Estimates, from a fitted model

ML-estimated forbidden gap [eV]:
Na3Cu(BO2)5, 2.90
BaSrZnSO6, 5.59
TiO0.6S1.4 (I4_1/amd), 0.83
Ca0.1Zn0.9WO4, 3.78
Sr0.9Ba0.1O, 5.28
Mo0.8W0.2Se2, 1.54
Cs1.5Rb0.5DyCu3Te4, 1.23
Ba3LiTiPO8, 3.90
Sr2CdS3, 3.12
NaAs3PbS6, 1.95
GaAs0.99S0.01, 1.40
Li3P0.99As0.01Se4, 2.45
LiGe2As3, 1.02
FeCoBr4, 3.93
GaGeTe4 (Cmc21), 0.52
TeCl2, 2.32
NaInS0.04Se1.96, 2.64
Ti0.98Sm0.02O2, 3.20
HgMo0.85W0.15O4, 3.44
CsSmZnTe2.55Se0.45, 1.74
CuSnO2, 1.72
Zn4EuS5, 2.59
Ba4Ti0.92Mn0.08Ru3O12, 0.48
LaCu0.95K0.05SeO, 2.81
Cd0.55Mg0.45CS3, 3.30
NaTl3TiS4, 1.97
As0.75P0.25I3, 2.14
HoFe2O5, 1.54
KRb2As, 0.74
GeBAsS4, 2.55
NdAg3SeBr4, 2.08
PtSe3, 0.86